Learned estimates of DFT results for real and hypothetical materials

| Formula | Method | Remark | Interfacial work of separation [J m-2] |
|---|---|---|---|
| stack of two NbISe4 monolayers | ML-r²SCAN+rVV10 | this method failed a lab check | 0.277 |
| stack of two ScCl3 monolayers | ML-r²SCAN+rVV10 | this method failed a lab check | 0.162 |
| stack of two AgNH3I monolayers | ML-r²SCAN+rVV10 | this method failed a lab check | 0.303 |
| stack of two NbIrTe4 monolayers | ML-r²SCAN+rVV10 | this method failed a lab check | 0.364 |
| stack of two CoI(OH) monolayers | ML-r²SCAN+rVV10 | this method failed a lab check | 0.356 |
| stack of two ZrNH monolayers | ML-r²SCAN+rVV10 | this method failed a lab check | 0.473 |
| stack of two SrZrBr6 monolayers | ML-r²SCAN+rVV10 | this method failed a lab check | 0.221 |
| stack of two V2NiTe6 monolayers | ML-r²SCAN+rVV10 | this method failed a lab check | 0.377 |
| stack of two V3Cl8 monolayers | ML-r²SCAN+rVV10 | this method failed a lab check | 0.217 |
| stack of two In2Te3 monolayers | ML-r²SCAN+rVV10 | this method failed a lab check | 0.263 |
| stack of two GaGeTe3 monolayers | ML-r²SCAN+rVV10 | this method failed a lab check | 0.274 |
| bilayer MgAl2Te4 | ML-r²SCAN+rVV10 | this method failed a lab check | 0.226 |
| stack of two HfSbBr monolayers | ML-r²SCAN+rVV10 | this method failed a lab check | 0.280 |
| bilayer Zr2TeI2 | ML-r²SCAN+rVV10 | this method failed a lab check | 0.286 |
| bilayer AgCSeO3F3 | ML-r²SCAN+rVV10 | this method failed a lab check | 0.191 |
| stack of two La2TeS2 monolayers | ML-r²SCAN+rVV10 | this method failed a lab check | 0.320 |
| stack of two PdTeS monolayers | ML-r²SCAN+rVV10 | this method failed a lab check | 0.546 |
| stack of two HfSiTe monolayers | ML-r²SCAN+rVV10 | this method failed a lab check | 0.442 |
| bilayer ThNBr | ML-r²SCAN+rVV10 | this method failed a lab check | 0.368 |
| stack of two Mn2N monolayers | ML-r²SCAN+rVV10 | this method failed a lab check | 0.420 |
| bilayer BiNi2S2 | ML-r²SCAN+rVV10 | this method failed a lab check | 0.468 |
| stack of two NiSe3 monolayers | ML-r²SCAN+rVV10 | this method failed a lab check | 0.446 |
| stack of two Sc2NiSe4 monolayers | ML-r²SCAN+rVV10 | this method failed a lab check | 0.330 |
| stack of two NiS monolayers | ML-r²SCAN+rVV10 | this method failed a lab check | 0.454 |
| stack of two KC3H3O3 monolayers | ML-r²SCAN+rVV10 | this method failed a lab check | 0.223 |
| stack of two V3IrSe8 monolayers | ML-r²SCAN+rVV10 | this method failed a lab check | 0.368 |
| stack of two PuS2 monolayers | ML-r²SCAN+rVV10 | this method failed a lab check | 0.380 |
| stack of two NbMoTe4 monolayers | ML-r²SCAN+rVV10 | this method failed a lab check | 0.374 |
| stack of two TaPtTe5 monolayers | ML-r²SCAN+rVV10 | this method failed a lab check | 0.348 |
| stack of two Nb2CoS4 monolayers | ML-r²SCAN+rVV10 | this method failed a lab check | 0.379 |
| stack of two ZrTiSe4 monolayers | ML-r²SCAN+rVV10 | this method failed a lab check | 0.310 |
| stack of two CuTe2 monolayers | ML-r²SCAN+rVV10 | this method failed a lab check | 0.491 |